| Formula | Space group | Case | Functional | Remark | Result |
|---|---|---|---|---|---|
| Hf4SnSe9 | R-3m | (0001) surface | ML-r2SCAN+rVV10 | - | surface energy 0.1 J m-2 |
| SrZrxGe1−xO3 (x = 0.75)/Ba0.5Sr0.5Zr0.75Sn0.25O3 interface, coherently strained to (001)-oriented SrSnO3 | - | - | an ML model of a dielectric-dependent hybrid with spin–orbit coupling | this method failed a lab check | VBM of SrZr0.75Ge0.25O3 relative to Ba0.5Sr0.5Zr0.75Sn0.25O3 0.2 eV |
| C10H4ClMnO4S | #2 | - | ML-r2SCAN+rVV10 | - | effective mass of holes 19 m₀ |
| TiO2 (101) (I41/amd)/tetragonal K2HgO2 (001) heterointerface | - | - | ML-r2SCAN+rVV10 with HSE06 band edges | - | VBM of TiO2 relative to K2HgO2 -2.8 eV |